Estimates, from a fitted model

Columns: ML-estimated band gap [eV]; ML-estimated Young's modulus [GPa]; ML-estimated melting point [K]
Sn0.51In0.49O2 = 3.37 220 1900
CrBr2.8Cl0.2 = 1.60 32 820
Cd0.93Ca0.07Se = 1.93 38 1400
ZnAg2SnTe4 = 0.78 43 960
B4Ca2O10Sr2 = 6.26 100 1600
MgCd2HgS4 = 2.40 47 1400
Na0.2K0.8SbF6 = 5.76 19 680
ZrAs2S7 = 2.01 34 910
Ba3Ta3N3Mn2O10 = 1.76 160 1700
KCeTe3 = 1.05 34 1200
Cd3La2(SI4)2 = 3.02 28 930
CeCoS2O [#12] = 0.98 110 1500
Tl0.03TePb0.97 = 0.32 59 1200
Al2PbS4 = 2.81 50 1300
DyWCl0.7Br0.3O4 = 3.63 76 1600
HgH10N2P4O [Pbam] = 2.74 20 420
Li2.009Cu0.041P0.98Sn0.99Se4 = 1.69 36 920
LiVCl2O8 = 3.25 33 450
GaNb3.3Ta0.7S8 = 0.06 120 1600
Ca4Y6O13 [Amm2] = 5.68 160 2300
Sr(HO)2 = 6.17 48 1000
Ga1.39Cu0.61S2.6 = 1.95 73 1300
CdS0.21Te0.79 = 1.46 41 1300
RbEuBS3 = 2.20 37 1100